Properties predicted by machine learning for known or invented materials (not calculations)

Fm-3m Cu(100) on Cm InGa3N4(010) [wurtzite (11-20)] by ML-r2SCAN+rVV10 with HSE06 band edges (remark: this method failed a lab check) -> electron barrier 0.53 eV
a-Ga5Sb10Se47Si38 by an ML model of a learned potential -> density 3.76 g/cm³